Values estimated by a neural network for known or invented materials (not calculations)

## cubic ScAl3(100)/rhombohedral RbDyS2(0001)
ML-r2SCAN+rVV10 with HSE06 band edges results
remark: this method failed a lab check; 4f levels left out
n-type SBH: 2.92 eV

## I-43m Pd16S7(110) on P-4m2 InGaSb2(100) [zincblende (110)]
ML-r2SCAN+rVV10 with HSE06 band edges results
remark: this method failed a lab check
n-type SBH: 0.03 eV

## face-centered cubic Ag(111)/monoclinic ScTaO4(010)
ML-r2SCAN+rVV10 with HSE06 band edges results
remark: this method failed a lab check
n-type SBH: 1.72 eV

## α-Al(100)/tetragonal CuAlS2(101)
ML-r2SCAN+rVV10 with HSE06 band edges results
remark: this method failed a lab check
n-type SBH: 1.55 eV